{"formula": "trigonal TiHfAg2Si2", "sg": "P3m1", "xc": "ML-r²SCAN", "tensile modulus [GPa]": 141}
{"formula": "triclinic Sn2ReF8", "sg": "P-1", "xc": "ML-r2SCAN+rVV10", "separation of the two highest valence bands in the VBM spin channel [eV]": 0.052}
{"formula": "triclinic C22H16Ni2N6O8", "sg": "P-1", "xc": "ML-r2SCAN + SOC", "conduction-band spin-splitting coefficient α [eV Å]": 0.0000}
{"formula": "BaSr2HfSi2O9", "sg": "P-62m", "xc": "ML-r²SCAN", "max. thickness-shear k² [%]": 0.9}
{"formula": "Y3LaPd12", "sg": "C2/m", "xc": "ML-r²SCAN", "Im ε_inter at ħω = 0.5 eV": 27.6}
{"formula": "monoclinic Ca4Y9W17", "sg": "C2", "xc": "ML-r2SCAN+rVV10", "tensile modulus [GPa]": 114}
{"formula": "monoclinic C6H4BrAgO", "sg": "P21/c", "xc": "ML-r2SCAN + SOC", "valence-band spin-splitting constant [eV Å]": 0.0000}
{"formula": "cubic CuNiPdSn", "sg": "F-43m", "xc": "ML-r²SCAN", "imaginary permittivity ε″ at 633 nm": 10.8}
{"formula": "monoclinic Na3La4VSe10", "sg": "P2", "case": "calculated at 300 K", "xc": "ML-r2SCAN+rVV10", "anharmonic linewidth/frequency (heat-capacity-weighted, %)": 3.71}
{"formula": "tetragonal Zn2AuAl", "sg": "P4/nmm", "xc": "ML-r²SCAN", "electronic DOS g(EF) [per eV per atom]": 0.241}
{"formula": "monoclinic SrP7", "sg": "P21/c", "xc": "ML-r²SCAN", "elastic constant C66 [GPa]": 26.4}
{"formula": "monoclinic Bi2MgWO6", "sg": "P21/c", "case": "calculated at 300 K", "xc": "ML-r²SCAN", "ω at 50% κph accumulation [cm⁻¹]": 41.7}
{"formula": "CF5SeTeBr3", "sg": "P1", "xc": "ML-r2SCAN+rVV10", "splitting of the top two valence bands [eV]": 0.317}
{"formula": "Zr5Sc5Co6Si4Ir2", "sg": "Pbam", "xc": "ML-r²SCAN", "current spin polarization [%]": 12}
{"formula": "rhombohedral SiBVN4", "sg": "R3", "xc": "ML-r²SCAN", "vibrational part of the static dielectric constant": 4.02}
{"formula": "C18H24O2", "sg": "P-1", "xc": "ML-r2SCAN+rVV10", "elastic constant C44 [GPa]": 7.6}